Machine-learning estimates, not calculations

{"formula": "4H-silicon carbide", "sg": "P63mc, #186", "case": "Te on the C site next to Fe at an interstitial site", "xc": "surrogate HSE", "remark": "shallow levels aren't counted", "(+2/0) level relative to the valence band maximum [eV]": 2.29}
{"formula": "baddeleyite-type hafnia", "case": "Y on the Hf site next to Mn at an interstitial site", "xc": "ML-HSE", "remark": "shallow levels aren't counted", "(+2/+1) level relative to the valence band maximum [eV]": 2.2}